Surrogate-model predictions

Task: estimate the ML-estimated r²SCAN+rVV10 result for Fm-3m Ar (110)/P63/mmc TlInS2 (10-12).
Answer: work per unit area to separate the interface into two free surfaces 0.15 J/m^2

Task: estimate the ML-estimated r²SCAN+rVV10 result for I4/mcm Ta2Ni (110)/R-3 Y6WO12 (11-20) (remark: this method failed a lab check: work of separation).
Answer: work per unit area to separate the interface into two free surfaces 2.27 J/m^2

Q: What does ML-estimated r²SCAN+rVV10 give for Fm-3m HfN (100)/Fd-3m Bi2Ir2O7 (110)?
A: The work per unit area to separate the interface into two free surfaces is 4.13 J/m^2.

Task: estimate the ML-estimated r²SCAN+rVV10 result for Cmcm TiSi2 (010)/P-3m1 Sc2C (01-11).
Answer: work per unit area to separate the interface into two free surfaces 2.66 J/m^2

Task: estimate the ML-estimated r²SCAN+rVV10 result for Pnma CoB (210)/Pnma Ir2Si (100).
Answer: work per unit area to separate the interface into two free surfaces 4.39 J/m^2

Q: What does ML-estimated r²SCAN+rVV10 give for Fm-3m LaBi (100)/I4/mmm K2UO4 (001) (remark: this method failed a lab check: work of separation)?
A: The work per unit area to separate the interface into two free surfaces is 0.37 J/m^2.

Q: What does ML-estimated r²SCAN+rVV10 give for I4/mcm Ta2B (001)/I4/mmm Ba2ZrO4 (001) (remark: this method failed a lab check: work of separation)?
A: The work per unit area to separate the interface into two free surfaces is 1.19 J/m^2.

Task: estimate the ML-estimated r²SCAN+rVV10 result for the Mo2N (001)–Y (0001) interface (remark: this method has passed no lab check, and failed one on pairs that react).
Answer: reversible work per unit area to separate the interface into two free surfaces 3.21 J/m^2